Calculated results with some random noise added

approximate r2SCAN meta-GGA gives tin diffusing interstitially in zircon-type hafnium silicate (net charge 0) (remark: The lowest form's or the saddle's largest moves, in the smaller cell and then in HSE06, add up to over 0.8 Å, so HSE06's value is less sure) a ΔE_m ([0 0 1] direction) of 0.68 eV.
approximate r2SCAN meta-GGA predicts that helium diffusing interstitially in hcp cobalt has a 3D migration energy barrier E_m of 0.29 eV.
approximate HSE06 hybrid DFT gives F migration by the interstitial mechanism in BAs [F-43m] (zinc-blende, charge -1) a 3D migration energy barrier E_m of 0.9 eV.
approximate r2SCAN meta-GGA predicts that Cu migration by the vacancy mechanism in CaF2 [Fm-3m] (fluorite-type, on Ca's site, paired with a vacancy of Ca, charge -2, unpaired electrons: 1) has a 3D migration energy barrier E_m of 1.71 eV.